Neural-network predictions for materials that may not exist (not simulated directly).

formula, symmetry, functional, Poisson's ratio ν
Hf4N2TeS, P-6m2, ML-DFT-r2SCAN, 0.252
Ta4WSe2, I4/mmm, ML-r²SCAN+rVV10, 0.253
Co2Nb3O12, Pbcn, ML-DFT-r2SCAN, 0.265
TiTa3C2Si2, P3m1, ML-DFT-r2SCAN, 0.275
Zr4NbIn3, P4/mmm, ML-DFT-r2SCAN, 0.350
Er2Ti14Ga7Au15, Cmmm, ML-DFT-r2SCAN, 0.326
CaRh6SiP3, P-6m2, ML-DFT-r2SCAN, 0.331
Ag2CdGeSe2S2, C2, ML-DFT-r2SCAN, 0.376
CrZr15O6N18, R3, ML-DFT-r2SCAN, 0.301
Te2Li3Si, P63/mmc, ML-DFT-r2SCAN, 0.262
AgYAl2F4, I-4, ML-r²SCAN+rVV10, 0.343
Sc3Ir2PtSn3, P-62m, ML-DFT-r2SCAN, 0.300
MgCuSc, Imma, ML-DFT-r2SCAN, 0.290
Ti10Ni4C3S3, I-43m, ML-DFT-r2SCAN, 0.276
TmAg2Ga, Fm-3m, ML-DFT-r2SCAN, 0.395
Y2Ba4Al3Si, P-4m2, ML-DFT-r2SCAN, 0.266
Ru3FeAl3Sn2, P-62m, ML-DFT-r2SCAN, 0.295
Ba3ScSn2O9, P-3m1, ML-DFT-r2SCAN, 0.260
HfAuTiSi4P4, Pm, ML-DFT-r2SCAN, 0.245
NbVZn2W, Pma2, ML-DFT-r2SCAN, 0.295
Y4ZrP5, I4/mmm, ML-DFT-r2SCAN, 0.216
Y3V2Zn2S7O4, Cm, ML-DFT-r2SCAN, 0.317
FeWSn2, P21/m, ML-DFT-r2SCAN, 0.304
TaGa2, P4/mmm, ML-DFT-r2SCAN, 0.299
K2MgBiO6, R3, ML-DFT-r2SCAN, 0.293
Cs2KY3O6, P2_1/m, ML-DFT-r2SCAN, 0.282
PtAuZn6, C2/m, ML-DFT-r2SCAN, 0.364
TiCu4N, Cmmm, ML-DFT-r2SCAN, 0.338
LaY3Cr2Ga2S12, P2_1/c, ML-DFT-r2SCAN, 0.272
thulium(III) carbodiimide, R-3c, ML-DFT-r2SCAN, 0.358
Sc4PtMgAu2, R-3m, ML-DFT-r2SCAN, 0.337
Y6Se3S2, R-3m, ML-DFT-r2SCAN, 0.284